Output of a DFT surrogate (not simulated directly):

glassy Nb–Al–Y–O (15.5 at.% Nb, 14.2 at.% Al, 4.1 at.% Y and 66.2 at.% O); ML-r2SCAN with HSE06's shift (remark: a learned potential made the glass; this method failed a lab check); estimated Tauc optical gap 4.4 eV
amorphous Ti41Hf34Y25 oxide; ML-r2SCAN with HSE06's shift (remark: a learned potential made the glass; this method failed a lab check); estimated Tauc optical gap 4.3 eV